Wherever a method is named below, the value is a machine-learned estimate of what it would give, not a calculation or measurement. Some random noise has been added.

If ML-predicted HSE06 is used for an extra Na atom between lattice sites as a nearest neighbour of one B atom in place of a host Y atom in bixbyite Y2O3, the resulting complex binding energy (sum of the two neutral formation energies minus that of the neutral pair) is about 2.72 eV.
The predicted defect-pair binding energy for zinc-blende AlAs containing the Cr-on-Al substitution and a vacancy left by a missing Al atom as nearest neighbours (remark: all defects neutral), using ML-predicted HSE06, is about 0.92 eV.
For the binding energy (drop in energy from two distant neutral defects to one neutral pair) for the nearest-neighbour configuration of substitutional C on the Mo site and an extra Cu atom on the monolayer in monolayer MoTe2, the ML-predicted HSE06 value is 2.5 eV.
With exchange and correlation described by ML-predicted HSE06, the binding energy (cost of moving the two defects far apart, all species neutral) for the Y-on-B substitution paired with interstitial Cu at nearest-neighbour distance in bulk hexagonal BN is 2.47 eV.
ML-predicted HSE06 neutral-pair binding energy for an adsorbed Ta atom and one As atom in place of a host S atom side by side in monolayer MoS2: 0.10 eV.
For a system consisting of the nearest-neighbour pair of one Si atom in place of a host Te atom and interstitial Mn in CdTe (F-43m), the ML-predicted HSE06 neutral-state binding energy is about 3.0 eV.
The table lists the ML-predicted HSE06 binding energy (energy released when two neutral defects form a neutral pair) for a single Co adatom and one O atom in place of a host Mo atom in adjacent positions in the monolayer MoTe2 lattice as 1.89 eV.
The neutral-pair binding energy that ML-predicted HSE06 assigns to a defect pair in rhombohedral LaAlO3 with substitutional Pt on the Al site next to Zn substituting for Al is 1.1 eV.
The table lists the ML-predicted HSE06 pair dissociation energy (energy needed to split the neutral pair into isolated neutral defects) for the Ni_i defect captured by an empty O lattice site in Ga2O3 (C2/m) as about 2.43 eV.
For the neutral binding energy (referenced to the two isolated neutral defects, positive if pairing is favoured) of the first-neighbour pair formed by an extra Ti atom between lattice sites and the Zn_i defect in MgO (Fm-3m), ML-predicted HSE06 yields 4.2 eV.
The binding energy (drop in energy from two distant neutral defects to one neutral pair) that ML-predicted HSE06 assigns to a complex of the Y-on-Mo substitution and substitutional Au on the Mo site at nearest-neighbour separation in monolayer MoSe2 is about 1.18 eV.
The predicted defect-pair binding energy for a vacant Te site and a single As atom replacing Mo side by side in monolayer MoTe2 (remark: all defects neutral), using ML-predicted HSE06, is 1.9 eV.
ML-predicted HSE06 predicts the pair binding energy for a defect pair in zinc-blende GaP with the Cu-on-Ga substitution next to the Ni interstitial (remark: all defects neutral) to be 2.0 eV.
For wurtzite ZnO containing an extra C atom between lattice sites and substitutional Pd on the Zn site as nearest neighbours (remark: all defects neutral), we find the ML-predicted HSE06 pairwise binding energy to be 3.7 eV.
For the Fe_i defect paired with the Sb_N substitutional defect at nearest-neighbour distance in cubic BN, the neutral complex binding energy at the ML-predicted HSE06 level of theory is 0.6 eV.
In the case of a defect pair in zinc-blende BAs with H substituting for As next to substitutional Cl on the As site, the pair stabilization energy (energy saved by combining two neutral defects into a neutral complex) from ML-predicted HSE06 is 1.52 eV.
When GaP with an interstitial Hf atom sitting right next to the Ru interstitial is treated with ML-predicted HSE06, the pair binding energy (energy of the isolated neutral defects minus that of the neutral pair) is 1.8 eV.
Next is the Cr-on-In substitution and the Ni interstitial in adjacent positions in the bixbyite In2O3 lattice, where ML-predicted HSE06 puts the binding energy (neutral pair relative to its separate neutral parts, positive if bound) at about 0.9 eV.
